# Approximate values from a learned model for known or invented materials

Calculations on amorphous Ga0.34Ge0.14Se0.52 with ML-r2SCAN+rVV10 (remark: a learned potential made the glass) yield an energy of formation of -0.45 eV atom⁻¹.
Calculations on the (310) Ga2O3 surface (space group Im-3m, No. 229) with ML-RPBE yield an E_ads(H) from RPBE of 0.08 eV.
With ML-r2SCAN+rVV10, we obtain for Br2I2In2Sn (space group C2/m, No. 12) an E_form of -0.62 eV atom⁻¹.
With ML-DFT-r2SCAN, we obtain for HfP4S12 (space group I41/a, No. 88) a predicted band gap of 2.25 eV.
Calculations on crystalline Y3Nb on amorphous alumina, interfacial oxygen 2 nm⁻² with ML-DFT-r2SCAN (remark: a learned potential made the glass) yield a work of separation with slabs frozen at the interface geometry of 4.02 J/m².
Calculations on the β-(In0.25Ga0.75)2O3/β-(Al0.25Ga0.75)2O3 heterojunction (substrate: β-Ga2O3(−201)) with an ML model of a dielectric-dependent hybrid + SOC (remark: this method failed a lab check) yield a valence band offset ΔE_v (positive if lower in the second layer) of 0.32 eV.
Calculations on Fe16Re8SnZn2 (space group Cmm2, No. 35) with ML-DFT-r2SCAN yield a modulus of rigidity of 83 GPa.
Calculations on the (100) surface of NaBaFe2F9 (space group P21/c) with ML-r2SCAN+U+rVV10 yield a surface energy of 0.51 J/m².